ZnAl$_4$O (space group P4/mcc) | ML-r2SCAN, quasi-harmonic to first order | mean linear thermal expansion at 300 K by r2SCAN: 17 10⁻⁶/K
Hf$_3$SiO$_8$(331) slab (space group P$\bar{4}$3m) | ML-r²SCAN | surface energy: 1.7 J/m2
zinc(II) oxide (ZnO) (space group P6$_3$mc), (10$\bar{1}$0) surface plane | ML-r2SCAN+U | ionization potential: 5.8 eV
BiScO3 (space group R3c), Sc migration by the interstitial mechanism, charge: 3, path: the easiest | ML-r2SCAN on a learned potential's paths | migration barrier: 1.6 eV